Machine-learning estimates, not calculations

1. Nb2B3 (010)/KBr (110): surrogate r2SCAN+rVV10 (remark: this method failed a lab check: work of separation) W_sep 0.53 J/m²
2. YI3 (0001)/Bi2O2S (110): surrogate r2SCAN+rVV10 W_sep 0.21 J/m²
3. AgGaSe2 (101)/AlInP2 (100) [zincblende (110)]: surrogate r2SCAN+rVV10 W_sep 0.76 J/m²
4. La2O2Te (103)/CsICl2 (10-11): surrogate r2SCAN+rVV10 W_sep 1.11 J/m²
5. F-43m ZnSe(110) on Cmcm Al2TiO5(010): surrogate r2SCAN+rVV10 W_sep 0.35 J/m²
6. Cr2AlC (0001)/Mn2Au (110): surrogate r2SCAN+rVV10 W_sep 4.37 J/m²
7. HoTl (111)/SrMg2As2 (0001): surrogate r2SCAN+rVV10 (remark: this method failed a lab check: work of separation) W_sep 1.3 J/m²
8. F-43m GaAs(100) on Fd-3m ZnCr2O4(100): surrogate r2SCAN+rVV10 W_sep 2.12 J/m²
9. CoSn2 (101)/KAlF4 (001): surrogate r2SCAN+rVV10 (remark: this method failed a lab check: work of separation) W_sep 0.16 J/m²
10. In(101) on LaGaO3(100) (orthorhombic perovskite structure): surrogate r2SCAN+rVV10 (remark: this method failed a lab check: a work of adhesion's change between two substrates) W_sep 0.91 J/m²
11. Cr2AlC (0001)/MnTiO3 (10-14): surrogate r2SCAN+rVV10 (remark: this method failed a lab check: work of separation) W_sep 2.37 J/m²
12. TaP (001)/ZrTe2 (0001): surrogate r2SCAN+rVV10 W_sep 2 J/m²
13. I4/m Hf5Te4(110) on Immm RbO(011): surrogate r2SCAN+rVV10 (remark: this method failed a lab check: work of separation) W_sep 0.24 J/m²
14. Ti5Te4 (100)/Zr3O (10-11): surrogate r2SCAN+rVV10 W_sep 1.39 J/m²
15. CoSn (10-10)/Pd7Se2 (001): surrogate r2SCAN+rVV10 W_sep 3.06 J/m²
16. Ni3S2 (01-12)/Cu3NbSe4 (110): surrogate r2SCAN+rVV10 (remark: this method failed a lab check: work of separation) W_sep 1.3 J/m²
17. Pm-3m PdCu3(100) on R-3m Bi2Se3(0001): surrogate r2SCAN+rVV10 (remark: this method failed a lab check: work of separation) W_sep 1.21 J/m²
18. AuZn (100)/PtS (110): surrogate r2SCAN+rVV10 (remark: this method failed a lab check: work of separation) W_sep 2.33 J/m²
19. HfMo2 (110)/Lu2O3 (110): surrogate r2SCAN+rVV10 (remark: this method failed a lab check: work of separation) W_sep 2.3 J/m²
20. P-3m1 BaMg2P2(0001) on Fm-3m K2Pt(110): surrogate r2SCAN+rVV10 W_sep 0.71 J/m²
21. V2GaC (10-10)/Pt2Si (112): surrogate r2SCAN+rVV10 W_sep 2.14 J/m²
22. Th (100)/RuSi (100): surrogate r2SCAN+rVV10 (remark: this method failed a lab check: work of separation) W_sep 3.74 J/m²
23. P21/c Pt5Se4(001) on P213 RuGe(110): surrogate r2SCAN+rVV10 (remark: this method failed a lab check: work of separation) W_sep 1.62 J/m²
24. Nb3Se4 (11-20)/Cu3Sn (001): surrogate r2SCAN+rVV10 W_sep 0.65 J/m²
25. Hf (10-10)/Na2PtO2 (011): surrogate r2SCAN+rVV10 (remark: this method failed a lab check: work of separation) W_sep 2.25 J/m²
26. K2SO4 (001)/CaMg2Bi2 (10-11): surrogate r2SCAN+rVV10 W_sep 0.42 J/m²
27. RuGe (100)/KAlF4 (001): surrogate r2SCAN+rVV10 W_sep 0.31 J/m²
28. Cu3Au (100)/Os (10-11): surrogate r2SCAN+rVV10 W_sep 4.95 J/m²
29. WSi2 (101)/LaS (100): surrogate r2SCAN+rVV10 W_sep 2.03 J/m²
30. ZrRh3 (111)/YbPd (110): surrogate r2SCAN+rVV10 W_sep 3.14 J/m²
31. Re(0001) on PbF2(110) (fluorite structure): surrogate r2SCAN+rVV10 (remark: this method failed a lab check: a work of adhesion's change between two substrates) W_sep 0.92 J/m²
32. Cmcm HfSi2(001) on P-6m2 MoP(10-11): surrogate r2SCAN+rVV10 W_sep 3.33 J/m²